These calculated values have been blurred a little, so none is exact.

For the partitioning energy (bulk Ge minus bulk Si) for a substitutional Mg impurity (Ge or Si site) at the Ge-on-Si(001) interface (1.69×10¹⁴ per cm²), the approximate r2SCAN value is -1.09 eV.
Note that the approximate HSE06 partitioning energy (bulk Ge minus bulk Si) for a substitutional Pb impurity (Ge or Si site) at the Ge-on-Si(111) interface (1.95×10¹⁴ per cm²) is 0.12 eV.
Based on approximate r2SCAN, the energy to move the dopant from the germanium interior to the GaAs interior for interstitial F at the GaAs/Ge(110) interface (1.46×10¹⁴ per cm²) is estimated at about -0.07 eV.
Our approximate HSE06 estimate of the impurity transfer energy from bulk InP to bulk In<sub>0.5</sub>Al<sub>0.5</sub>As for oxygen substituted for arsenic or phosphorus at the interface between In<sub>0.5</sub>Al<sub>0.5</sub>As and the InP(001) substrate (1.43×10¹⁴ per cm²) is about -0.84 eV.
